ML-r2SCAN+rVV10 predicts that TbMg(110) [Pm-3m] grown on LaZn5(10-10) [P6/mmm] (remark: this method failed a lab check) has a W_sep of 2.5 J/m2.

ML-r2SCAN+rVV10 gives MgF2(100) [P4_2/mnm] grown on BaTe(100) [Fm-3m] (remark: this method failed a lab check) a W_sep of 0.5 J/m2.

ML-r2SCAN+rVV10 predicts that Immm LiC(112) on F-43m BN(110) (remark: this method failed a lab check) has a W_sep of 0.9 J/m2.

ML-r2SCAN+rVV10 gives Im-3m Nb(110) on Amm2 KNbO3(010) (remark: this method failed a lab check) a W_sep of 2.0 J/m2.